Estimated by a model fitted to DFT

alpha-Al2O3 in R-3c, potassium atom occupying an aluminum site paired with tin replacing an aluminum atom by ML-HSE06 => binding energy of the +2 complex 0.16 eV
β-Si3N4 in P63/m, nearest-neighbour pair of substitutional Se on the N site and Sn on the Si sublattice by ML-HSE06 => binding energy (attraction positive) for Se_N(+1) + Sn_Si(-2) → Se_N–Sn_Si(-1) 2.06 eV
tetragonal GeO2, Nb-on-Ge substitution directly beside the Mo-on-Ge substitution by ML-estimated HSE06 => energy gain upon Mo_Ge(+2) + Nb_Ge(+1) → Mo_Ge–Nb_Ge(+3) -0.48 eV
β-Ga2O3, substitutional molybdenum on the gallium sublattice paired with sodium at a gallium site by estimated HSE06 => Fermi-level-dependent binding energy at the host's own trapped hole's level 0.31 eV
wurtzite BeO, Cd_Be-F_i pair by surrogate HSE06 => binding energy with pair and constituents neutral 0.7 eV
zinc-blende ZnSe, nearest-neighbor pair of interstitial H and Si replacing a Se atom by ML-HSE06 => pair binding energy (Si_Se(-1) + H_i(+1) → Si_Se–H_i(0)) 1.45 eV
h-BN in P63/mmc, 1NN complex of a single As atom replacing B with substitutional O on the N site by ML-estimated HSE06 => binding energy for As_B(0) + O_N(-1) → As_B–O_N(-1) 4.48 eV
bixbyite In2O3, Ge_In-Nb_In complex by ML-estimated HSE06 => binding energy of the neutral pair -0.48 eV
diamond cubic Si in Fd-3m, N interstitial in the first coordination shell of the Ni_i defect by ML-HSE06 => equilibrium binding energy at the conduction band's bottom 0.86 eV
zinc-blende InP in F-43m, Te_P-H_i pair by ML-HSE06 => neutral complex dissociation energy 0.7 eV
bixbyite Sc2O3, As_O-H_i complex by ML-HSE06 => binding energy for all-neutral constituents 3.9 eV
zinc-blende GaP, one Na atom in place of a host Ga atom immediately neighbouring In at a site normally held by Ga by ML-predicted HSE06 => binding energy (positive if they attract) (Fermi level at the valence band's top) 0.1 eV
InGaZnO4 in P2/m, Al at an In site next to substitutional Be on the Ga sublattice, an ordered alloy by ML-HSE06 => stabilization energy of the pair in Al_In(0) + Be_Ga(-1) → Al_In–Be_Ga(-1) -0.02 eV
monoclinic ZrO2, complex of substitutional As on the Zr site and the O vacancy at nearest-neighbour separation by ML-predicted HSE06 => binding energy, neutral complex from neutral partners 2.48 eV
wurtzite ZnO, nearest-neighbour pair of interstitial Zn and the Li interstitial by surrogate HSE06 => neutral-state association energy -0.32 eV
monoclinic HfO2 in P21/c, Nb_Hf-Cu_i pair by ML-predicted HSE06 => complex binding energy, Nb_Hf(+1) + Cu_i(+2) → Nb_Hf–Cu_i(+3) -0.32 eV